- Na2Mo2O5(SeO3)2 (C2/c), (111) surface: ML-r2SCAN ionization energy 7.08 eV
- Ag(111) contact to h-BN monolayer: ML-r2SCAN+rVV10 unrelaxed work of separation 0.41 J/m²